# Neural-network predictions

ML-r²SCAN+rVV10 run on monoclinic Cs2NpBr4Cl2 (space group C2/m) finished: density = 4.6 g/cm³
ML-r2SCAN run on tetragonal IrZn4 (space group I4/m) finished: density = 11 g/cm³